ML-DFT-r2SCAN gives a-Si–As–S (40 at.% Si, 22 at.% As and 38 at.% S) (remark: a learned potential made the glass) a static dielectric constant of 7.5.

ML-DFT-r2SCAN predicts that amorphous hafnium aluminum silicon oxide (Al/(Hf+Al+Si) = 0.19, Si/(Hf+Al+Si) = 0.19) (remark: a learned potential made the glass) has a static dielectric constant of 13.4.

ML-DFT-r2SCAN predicts that a-TeTiON (25.1 at.% Te, 15.4 at.% Ti, 16.7 at.% O and 42.9 at.% N) (remark: a learned potential made the glass) has a static dielectric constant of 26.3.

ML-DFT-r2SCAN gives amorphous silicon magnesium zinc boron oxide (Mg/(Si+Mg+Zn+B) = 0.26, Zn/(Si+Mg+Zn+B) = 0.15, B/(Si+Mg+Zn+B) = 0.13) (remark: a learned potential made the glass) a static dielectric constant of 6.45.

ML-DFT-r2SCAN gives amorphous Ta71Nb25Al4 oxide (remark: a learned potential made the glass) a static dielectric constant of 19.3.

ML-DFT-r2SCAN gives amorphous silicon tin zinc tungsten oxide (Sn/(Si+Sn+Zn+W) = 0.29, Zn/(Si+Sn+Zn+W) = 0.23, W/(Si+Sn+Zn+W) = 0.15) (remark: a learned potential made the glass) a static dielectric constant of 9.5.

ML-DFT-r2SCAN predicts that a-Ge–Se–S (18 at.% Ge, 67 at.% Se and 15 at.% S) (remark: a learned potential made the glass) has a static dielectric constant of 7.18.

ML-DFT-r2SCAN gives a-SiAlON (23.2 at.% Si, 16.8 at.% Al, 36.6 at.% O and 23.4 at.% N) (remark: a learned potential made the glass) a static dielectric constant of 7.5.

ML-DFT-r2SCAN gives amorphous zinc titanium tin gallium oxide (Ti/(Zn+Ti+Sn+Ga) = 0.26, Sn/(Zn+Ti+Sn+Ga) = 0.12, Ga/(Zn+Ti+Sn+Ga) = 0.09) (remark: a learned potential made the glass) a static dielectric constant of 17.0.

ML-DFT-r2SCAN gives a-W–Te–Se (47 at.% W, 28 at.% Te and 25 at.% Se) (remark: a learned potential made the glass) a static dielectric constant of 17.1.

ML-DFT-r2SCAN gives a-Hf-Te-O (cation ratio Hf:Te = 90:10) (remark: a learned potential made the glass) a static dielectric constant of 18.9.

ML-DFT-r2SCAN gives a-Ge–As–Sb–Se (15 at.% Ge, 14 at.% As, 9 at.% Sb and 62 at.% Se) (remark: a learned potential made the glass) a static dielectric constant of 11.2.

ML-DFT-r2SCAN predicts that amorphous Al69Lu16Sb15 oxide (remark: a learned potential made the glass) has a static dielectric constant of 10.6.

ML-DFT-r2SCAN gives amorphous Si23C52H10O15 at 1.880 g/cm³ (remark: a learned potential made the glass) a static dielectric constant of 7.7.

ML-DFT-r2SCAN predicts that amorphous Al70Y21Hf9 oxide (remark: a learned potential made the glass) has a static dielectric constant of 11.6.

ML-DFT-r2SCAN predicts that amorphous silicon niobium zirconium titanium oxide (Nb/(Si+Nb+Zr+Ti) = 0.18, Zr/(Si+Nb+Zr+Ti) = 0.04, Ti/(Si+Nb+Zr+Ti) = 0.03) (remark: a learned potential made the glass) has a static dielectric constant of 5.69.

ML-DFT-r2SCAN gives a-SiAlYON (20.6 at.% Si, 19 at.% Al, 1.7 at.% Y, 31.7 at.% O and 27 at.% N) (remark: a learned potential made the glass) a static dielectric constant of 8.6.

ML-DFT-r2SCAN predicts that a-Ca–In–Si–Se (44 at.% Ca, 13 at.% In, 9 at.% Si and 34 at.% Se) (remark: a learned potential made the glass) has a static dielectric constant of 16.3.

ML-DFT-r2SCAN gives amorphous niobium zirconium lanthanum oxide (Zr/(Nb+Zr+La) = 0.23, La/(Nb+Zr+La) = 0.21) (remark: a learned potential made the glass) a static dielectric constant of 23.3.

ML-DFT-r2SCAN gives amorphous bismuth titanium lead oxide (Ti/(Bi+Ti+Pb) = 0.39, Pb/(Bi+Ti+Pb) = 0.14) (remark: a learned potential made the glass) a static dielectric constant of 27.9.

ML-DFT-r2SCAN predicts that a-Hf–Mg–Se (36 at.% Hf, 7 at.% Mg and 57 at.% Se) (remark: a learned potential made the glass) has a static dielectric constant of 18.1.

ML-DFT-r2SCAN gives a-HfSrON (36.3 at.% Hf, 3.2 at.% Sr, 30.3 at.% O and 30.3 at.% N) (remark: a learned potential made the glass) a static dielectric constant of 23.4.

ML-DFT-r2SCAN gives amorphous boron lanthanum oxide (B0.6La0.4O1.5) (remark: a learned potential made the glass) a static dielectric constant of 12.8.

ML-DFT-r2SCAN gives a-Ge–As–Se–S (5 at.% Ge, 43 at.% As, 47 at.% Se and 5 at.% S) (remark: a learned potential made the glass) a static dielectric constant of 10.9.

ML-DFT-r2SCAN gives amorphous zinc germanium potassium oxide (Ge/(Zn+Ge+K) = 0.15, K/(Zn+Ge+K) = 0.03) (remark: a learned potential made the glass) a static dielectric constant of 11.5.

ML-DFT-r2SCAN gives amorphous silicon phosphorus tungsten oxide (P/(Si+P+W) = 0.23, W/(Si+P+W) = 0.13) (remark: a learned potential made the glass) a static dielectric constant of 4.77.

ML-DFT-r2SCAN gives a-MgAlSrSiON (20.6 at.% Mg, 10.8 at.% Al, 8 at.% Sr, 7.5 at.% Si, 39.8 at.% O and 13.3 at.% N) (remark: a learned potential made the glass) a static dielectric constant of 10.3.

ML-DFT-r2SCAN predicts that amorphous tantalum aluminum oxide (Al/(Ta+Al) = 0.37) (remark: a learned potential made the glass) has a static dielectric constant of 13.4.

ML-DFT-r2SCAN gives amorphous Al60Si23Hf17 oxide (remark: a learned potential made the glass) a static dielectric constant of 8.8.

ML-DFT-r2SCAN predicts that amorphous As25C31Hf12Se32 (remark: a learned potential made the glass) has a static dielectric constant of 13.3.

ML-DFT-r2SCAN predicts that a-Ge–Si–Se (22 at.% Ge, 25 at.% Si and 53 at.% Se) (remark: a learned potential made the glass) has a static dielectric constant of 10.6.

ML-DFT-r2SCAN predicts that amorphous lutetium titanium tantalum oxide (Ti/(Lu+Ti+Ta) = 0.43, Ta/(Lu+Ti+Ta) = 0.06) (remark: a learned potential made the glass) has a static dielectric constant of 20.1.